## Zn3InGaBi5Au9 (P4/mmm), (111) surface
ML-r²SCAN+rVV10 results
specific surface energy: 0.70 J/m^2

## vanadium(110) coating on magnesium diboride (10−11)
ML-r²SCAN+rVV10 results
remark: this method failed a lab check
work of separation (WoS): 3.95 J/m^2